Estimates from a network trained on simulations (not first-principles results):

formula, symmetry, case, method, remark, result
Na3Tl3HgCl8, P-1, -, ML-r²SCAN and r²SCAN+rVV10, -, low-frequency dielectric constant 13
amorphous W80Sr20 oxide, -, -, ML-r²SCAN, a learned potential made the glass, static relative permittivity 10
Al-terminated AlB2(0001) (aluminium diboride structure) covered by Pt(111), -, -, ML-r²SCAN+rVV10, this method failed a lab check, interface separation energy 4.5 J/m²
Co2Ge2La(112) slab, P4/nmm, -, an ML model of the study of adsorption in HSE06 (starting from r²SCAN's structures), -, HSE06 adsorption energy of HCOO -2.6 eV
GaN(0001) with a ZrSi2 overlayer, -, -, ML-r²SCAN, -, interface energy per unit area 0.6 J/m²
RhPt3Pd4, P-3m1, (10-12) surface, ML-r²SCAN, -, surface formation energy 1.8 J/m²
BaS7Tl4(120) slab, Pmn21, -, ML-r²SCAN+rVV10, -, ionization potential (IP) 4.8 eV
Ag3GaO5Sn(112) slab, P-1, from the bulk band edges, ML-HSE, -, ionization potential (IP) 6.2 eV
CuHgInTe3, I-4, -, ML-r²SCAN, without LO-TO splitting, highest phonon wavenumber at q = 0 (without LO–TO splitting) 170 cm-1
C12H20N6O2(021) slab, P-1, from the bulk band edges, ML-r²SCAN+rVV10, -, ionization potential (IP) 5.7 eV
AuAlO3, R32, (01-12) surface, ML-r²SCAN+U, -, ionization potential (IP) 6.7 eV
HgAsP, Pna21, -, ML-HSE, -, optical dielectric constant 12
Au3Mo3S9TeZr2, Cmcm, -, ML-r²SCAN, -, modulus of rigidity (G) 33 GPa
OPb3, P312, -, ML-r²SCAN, -, bare plasma frequency ωpl 3.2 eV
"Pt3Ni–a-HfSiO4 interface, with 2 O/nm² at the interface", -, -, ML-r²SCAN, a learned potential made the glass, unrelaxed work of adhesion 1.1 J/m²
PbO(001) (litharge structure) covered by In(101), -, -, ML-r²SCAN+rVV10 with HSE06 band edges, -, n-type SBH 0.7 eV